# Machine-learning estimates (not simulated directly)

[ML-r2SCAN] CaPr3Sn4Mo4Pt3(031) slab (Immm, orthorhombic): specific surface energy = 1.3 J/m2
[ML-r2SCAN] SbYBi6 (P4/mmm), (001) surface: specific surface energy = 0.3 J/m2